Estimated by a model fitted to DFT

P6/mmm BaAg5(10-10) on R-3m RbHoS2(10-14) by ML-estimated r2SCAN+rVV10 (remark: this method failed a lab check: work of separation) => work of separation 0.9 J/m²
cubic Mo(111)/cubic LaMg3(100) by ML-estimated r2SCAN+rVV10 => work of separation 2.9 J/m²